{"compound": "LaAgSnO4", "space_group": "No. 129", "method": "ML-r²SCAN", "static dielectric constant": 18.0}
{"compound": "DyAgS2", "space_group": "No. 113", "method": "ML-r²SCAN and r²SCAN+rVV10", "static dielectric constant": 15.8}
{"compound": "MgZn2Te3", "space_group": "No. 44", "method": "ML-HSEsol", "static dielectric constant": 8.9}
{"compound": "Na2Tl2Si2S7", "space_group": "No. 36", "method": "ML-r²SCAN", "static dielectric constant": 16.6}
{"compound": "ordered Hg0.5Cd0.5S", "space_group": "No. 166", "method": "ML-r²SCAN", "static dielectric constant": 12.0}
{"compound": "CeNF", "space_group": "P4/nmm", "method": "ML-r²SCAN", "static dielectric constant": 30.4}
{"compound": "Pb2FePoO6", "space_group": "No. 160", "method": "ML-HSE06", "static dielectric constant": 64.8}
{"compound": "BaAl2GeSe6", "space_group": "No. 1", "method": "ML-r²SCANh", "static dielectric constant": 12.8}
{"compound": "Li2Nb7V7Pb7O44", "space_group": "No. 143", "method": "ML-r²SCAN", "static dielectric constant": 41.2}
{"compound": "LiNiAlF6", "space_group": "P321", "method": "ML-r²SCAN", "static dielectric constant": 5.65}
{"compound": "La3CrRe2Si6O25", "space_group": "P312", "method": "ML-r²SCAN+U and HSE06", "static dielectric constant": 11.9}
{"compound": "Mg3Te2Br2", "space_group": "No. 31", "method": "ML-r²SCAN+rVV10", "static dielectric constant": 6.6}
{"compound": "Ca2FeO2(BO3)", "space_group": "No. 55", "method": "ML-r²SCAN+U and HSE06", "static dielectric constant": 14.9}
{"compound": "Sr6CaTl4IrO16", "space_group": "No. 14", "method": "ML-r²SCAN", "static dielectric constant": 22.4}
{"compound": "Y2NBr3", "space_group": "No. 12", "method": "ML-r²SCAN", "static dielectric constant": 9.1}
{"compound": "Ba6Zn5Ni3Sn2O24", "space_group": "No. 8", "method": "ML-r²SCAN and HSE06", "static dielectric constant": 16.0}
{"compound": "ZnAs2", "space_group": "I4122", "method": "ML-r²SCAN", "static dielectric constant": 20.1}
{"compound": "Mg3In2F8", "space_group": "No. 12", "method": "ML-r²SCAN and r²SCAN+rVV10", "static dielectric constant": 7.9}
{"compound": "Ca3C2O7", "space_group": "No. 139", "method": "ML-r²SCAN", "static dielectric constant": 15.1}
{"compound": "Li4Sc3Zr7Ir8Ag3Sn6Sb4", "space_group": "No. 8", "method": "ML-r²SCAN", "static dielectric constant": 26.2}
{"compound": "NaFe(SO4)2", "space_group": "No. 147", "method": "ML-r²SCAN+U and HSE06", "static dielectric constant": 9.7}
{"compound": "NaCuO2", "space_group": "No. 38", "method": "ML-r²SCAN+U", "static dielectric constant": 7.2}
{"compound": "BaAg2SnF8", "space_group": "No. 10", "method": "ML-r²SCAN", "static dielectric constant": 8.4}
{"compound": "ZnTiNb2O8", "space_group": "No. 15", "method": "ML-r²SCAN", "static dielectric constant": 35.3}
{"compound": "ScGa7Se20", "space_group": "No. 8", "method": "ML-r²SCAN", "static dielectric constant": 18.4}
{"compound": "KPrSiS4", "space_group": "P21", "method": "ML-r²SCAN and r²SCAN+rVV10", "static dielectric constant": 9.4}
{"compound": "GaLa3O8", "space_group": "No. 8", "method": "ML-r²SCAN+U and HSE06", "static dielectric constant": 15.2}
{"compound": "C5H5ClCuN3O2", "space_group": "No. 14", "method": "ML-r²SCAN and r²SCAN+rVV10", "static dielectric constant": 5.33}
{"compound": "Li3Ag2Br3Cl2", "space_group": "No. 139", "method": "ML-r²SCAN+D4", "static dielectric constant": 15.7}
{"compound": "InClF2", "space_group": "P42/mnm", "method": "ML-r²SCAN", "static dielectric constant": 6.6}
{"compound": "KN2SO2F5", "space_group": "No. 12", "method": "ML-r²SCAN and r²SCAN+rVV10", "static dielectric constant": 3.78}
{"compound": "hexagonal Rb2GeF6", "space_group": "No. 186", "method": "ML-r²SCAN", "static dielectric constant": 5.41}